These calculated values have been blurred a little, so none is exact

Sc_{Hf}–Ti_{Hf} in monoclinic hafnium oxide in P21/c, #14 was studied in approximate HSE06 (remark: the host may rearrange around Sc_Hf–Ti_Hf(+1)), where its transition level above valence band (+1/0) equals 1.05 eV. F_{O}–P_{Si} in zircon-type hafnium silicate was studied in approximate HSE06 (remark: some electrons of F_O–P_Si(-6) may be the host's own; F_O–P_Si(-6) may not be converged; the host may rearrange around F_O–P_Si(-6)), where its transition level above valence band (-4/-6) equals 6.88 eV. Within approximate HSE06, Ca_{Al}–Mg_{Al} in wurtzite aluminum nitride is found to have a transition level above valence band (+1/0) of 0.26 eV. Within approximate HSE06, the O_{i} defect in monoclinic HZO (HfZrO4) in Pc, #7 (ordered alloy structure) is found to have a transition level above valence band (0/-2) of 2.32 eV.